Compound; Space group; Case; Functional; Remark; Result
Al–In–Sn–O glass (14.7 at.% Al, 11.7 at.% In, 11.3 at.% Sn and 62.3 at.% O); -; -; ML-r²SCAN+rVV10; a learned potential made the glass; Young's modulus 129 GPa
Y3Rh2Ge; C2/c, No. 15; -; ML-r2SCAN; -; heat of formation -0.87 eV/atom
BiAuSc2O6; Imma, No. 74; migration of the Au vacancy, ion charge: 1, path: the easiest; ML-r²SCAN on a learned potential's paths; -; migration energy barrier 1.99 eV
strontium peroxide (SrO2); C2/c, No. 15; substitutional F on the O site; ML-r²SCAN with HSE06 band edges; further charges may be stable; charge-state transition level (+1/0) referenced to the VBM 1.16 eV
CsIn8Br; R3m; -; ML-r2SCAN; -; intrinsic resistivity at 300 K 78 μΩ-cm
1L MoSi2N4 supported on As(0001); -; -; ML-r²SCAN+rVV10 with HSE06 band edges; this method failed a lab check; n-type SBH 0.87 eV
CuCdAlTe3; Cm, No. 8; substitutional Eu on the Cu site, under the most favorable growth conditions for the defect; ML-r²SCAN+rVV10 with HSE06 band edges; further charges may be stable; defect formation energy E^f for a mid-gap Fermi level 2.24 eV
Fe2Co3Te; P6_3/m, No. 176; -; ML-r2SCAN; -; estimated E_gap 0.00 eV
YSiBO5; P3_1, No. 144; -; ML-r2SCAN; -; bulk modulus B0 161 GPa
NaCl(110) (rock salt structure)/Ag(001) interface; -; -; ML-r²SCAN+rVV10 with HSE06 band edges; -; n-type SBH 2.62 eV
Na4WO5; P-1; at 300 K; ML-r2SCAN; -; κ_lat without phonon-isotope scattering 2.57 W/(m·K)
MgScIn4; Cmcm, No. 63; -; ML-r2SCAN; -; estimated E_gap 0.00 eV
MgAl2SnAs4; I-42m, No. 121; migration of the Mg vacancy, ion charge: 2, path: the easiest; ML-HSE06 on a learned potential's paths; -; migration energy barrier 1.49 eV
In0.5625Al0.25Ga0.1875As/In0.1875Al0.3125Ga0.5As0.8125P0.1875 heterojunction, (001) orientation, at the in-plane lattice constant of AlP0.375Sb0.625; -; -; ML-HSE06 + spin-orbit coupling; this method failed a lab check; valence band discontinuity ΔEv (positive if higher in In0.5625Al0.25Ga0.1875As) -0.05 eV
C18H12Br2F4N2; P-1, No. 2; -; ML-HSE06; -; estimated E_gap 4.15 eV
ordered Hf0.5Ti0.5O2; I4_1/a, No. 88; H at an interstitial site; ML-HSE06; further charges may be stable; charge-state transition level (0/-1) referenced to the VBM 4.48 eV